{"compound": "a-Ge0.6Dy0.4O1.8/4H-SiC", "method": "ML-r2SCAN with hybrid band edges", "remark": "a learned potential made the glass; this method failed a lab check; 4f levels left out", "conduction band offset (Ge0.6Dy0.4O1.8 minus 4H-SiC) [eV]": 0.15}
{"compound": "Zn in Co at 850 K", "method": "ML-r²SCAN", "Gibbs free energy of grain boundary segregation [eV]": -0.16}
{"compound": "C2/m NbSb2(10-1)/Pmn21 Cu2MgSiS4(110) interface", "method": "ML-r2SCAN+rVV10", "remark": "this method failed a lab check", "interface separation energy [J m⁻²]": 0.40}
{"compound": "tantalum beryllium tin boride Ta17Be2Sn9B2", "space_group": "C222", "method": "ML-r²SCAN", "remark": "without LO-TO splitting", "maximum zone-center phonon frequency (no LO-TO splitting) [cm^-1]": 657}
{"compound": "amorphous SiO2/HfO2 stack with a layer of samarium oxide at a cation areal density of 10.9×10¹⁴ cm⁻²", "method": "ML-r²SCAN", "remark": "a learned potential made the glass; this method failed a lab check; the HfO2 is largely crystalline", "Vth shift [V]": -0.492}
{"compound": "LiMgRhAl", "space_group": "F-43m", "system": "(331) surface", "method": "ML-GGA-PBEsol", "surface energy γ [J m⁻²]": 1.29}
{"compound": "In2O3–SiO2–WO3 glass (36.1 mol% In2O3, 34 mol% SiO2, 29.9 mol% WO3)", "method": "ML-r2SCAN+rVV10", "remark": "a learned potential made the glass", "density [g/cm³]": 5.74}
{"compound": "F-43m ZnS(100)/P-3m1 Nd2O3(0001) interface", "method": "ML-r2SCAN+rVV10", "remark": "this method failed a lab check", "interface separation energy [J m⁻²]": 1.02}